Output of a DFT surrogate for known or invented materials (not first-principles results).

Calculations on LaC2 on CdS(0001) with ML-r²SCAN with HSE06 band edges (remark: this method failed a lab check) yield an electron barrier of -0.35 eV. Calculations on YZn12/In2AsP(001) with ML-r²SCAN with HSE06 band edges (remark: this method failed a lab check) yield an electron barrier of -0.15 eV. Calculations on MgIr2/c-BN(110) with ML-r²SCAN with HSE06 band edges (remark: this method failed a lab check) yield an electron barrier of 2.54 eV. With ML-r²SCAN with HSE06 band edges, we obtain for YGa6/CdSe(0001) (remark: this method failed a lab check) an electron barrier of -0.41 eV. Calculations on Sc2Pt/ZnTe(110) with ML-r²SCAN with HSE06 band edges (remark: this method failed a lab check) yield an electron barrier of 0.76 eV. Calculations on V/GaN(000-1) with ML-r²SCAN with HSE06 band edges (remark: this method failed a lab check) yield an electron barrier of 0.65 eV. Calculations on WB2/GaSb(110) with ML-r²SCAN with HSE06 band edges (remark: this method failed a lab check) yield an electron barrier of 0.20 eV. Calculations on SrGe/H-terminated diamond(111) with ML-r²SCAN with HSE06 band edges (remark: this method failed a lab check) yield an electron barrier of 3.08 eV. Calculations on Hf2Ni on InP(110) with ML-r²SCAN with HSE06 band edges (remark: this method failed a lab check) yield an electron barrier of 0.29 eV. Calculations on VNi2Ga/Ge(100) with ML-r²SCAN with HSE06 band edges (remark: this method failed a lab check) yield an electron barrier of 0.48 eV. Calculations on YCu2/β-Ga2O3(-201) with ML-r²SCAN with HSE06 band edges (remark: this method failed a lab check) yield an electron barrier of -0.21 eV. Calculations on Ru2B3/Si(100) with ML-r²SCAN with HSE06 band edges (remark: this method failed a lab check) yield an electron barrier of 0.52 eV.